ML estimates (not first-principles results).

[ML-DFT-HSE06] rubidium lutetium oxide RbLuO₂ (R-3m, no. 166): static dielectric constant = 14
[ML-DFT-r2SCAN] Na₄TeO₅ (P2₁, no. 4): static dielectric constant = 8
[ML-DFT-r2SCAN] lanthanum yttrium oxide La₄Y₂O₉ (P-43n, no. 218): static dielectric constant = 18
[ML-r2SCAN+U and HSE06] gallium titanium fluoride GaTiF₆ (P-1, no. 2): static dielectric constant = 6.4
[ML-r2SCAN and HSE06] gadolinium molybdenum oxide Gd₂Mo₂O₉ (P-1, no. 2): static dielectric constant = 16
[ML-r2SCAN+U and HSE06] Pb₆Sb₂O₁₃ (Imm2, no. 44): static dielectric constant = 29
[ML-PBEsol+U] erbium zinc copper oxide Er₂Zn₂Cu₂O₇ (C2/c, no. 15): static dielectric constant = 15
[ML-r2SCAN+U and HSE06] Mn2SnF6 (P-31m): static dielectric constant = 19
[ML-r2SCAN and r2SCAN+rVV10] RbDySe2 (R-3m): static dielectric constant = 11
[ML-r2SCAN+U and HSE06] Rb₅As₃O₆ (I-42d, no. 122): static dielectric constant = 7
[ML-r2SCAN+U and HSE06] Rb₂Co(H₂P₂O₇)₂·2H₂O (P-1, no. 2): static dielectric constant = 5.3
[ML-r2SCAN+U, with PBEsol+U's ε∞] magnesium cobalt titanium oxide MgCoTi₂O₆ (P4₂/nmc, no. 137): static dielectric constant = 47
[ML-r2SCAN+U and HSE06] Ba₂FeO₃F (P4/nmm, no. 129): static dielectric constant = 17
[ML-r2SCAN and r2SCAN+rVV10] strontium calcium arsenide SrCa₂As₂ (P-3m1, no. 164): static dielectric constant = 13
[ML-DFT-r2SCAN] CaZr(BO₃)₂ (R-3, no. 148): static dielectric constant = 12
[ML-DFT-r2SCAN] BaAl12O19 (P63mc): static dielectric constant = 11